Calculated results with some random noise added

[approximate HSE06] monoclinic HfO2, Lu_Hf substitutional defect adjacent to N on the O sublattice: fixed-charge binding energy (q = -2) = -0.65 eV
[approximate HSE06] InGaZnO4 (P2/m), Li at a site normally held by Zn with W at a site normally held by In as its nearest neighbour, an ordered alloy: complex binding energy, Li_Zn(-1) + W_In(+2) → Li_Zn–W_In(+1) = 0.92 eV